Estimates for ideal, clean interfaces

* Fddd RuAl2(101) on Pnma PbBr2(001): ML-predicted r²SCAN+rVV10 work per unit area to separate the interface into two free surfaces 0.74 J m-2
* Fm-3m Cu(100) on I4/mmm NbGa3(101): ML-predicted r²SCAN+rVV10 work per unit area to separate the interface into two free surfaces 2.97 J m-2
* film of titanium disilicide (010) [Cmcm] on monoclinic zirconium trisulfide (001): ML-predicted r²SCAN+rVV10 (remark: this method failed a lab check: work of separation) work per unit area to separate the interface into two free surfaces 2.16 J m-2
* lead (111) on O-terminated PtCoO2 (01−11): ML-predicted r²SCAN+rVV10 (remark: this method has passed no lab check, and failed one on pairs that react) reversible work per unit area to separate the interface into two free surfaces 1.65 J m-2